ML-DFT (r2SCAN) predicts that Pt$_3$Ni$_{27}$Cu$_{12}$Sc$_{20}$ (P$\bar{4}$m2, No. 115) has a ρλ along the most favorable axis of 12.9 ×10⁻¹⁶ Ω m².
ML-DFT (r2SCAN) gives Ir$_2$MgSi$_2$ (I4/mmm, No. 139) a ρλ along the most favorable axis of 13.8 ×10⁻¹⁶ Ω m².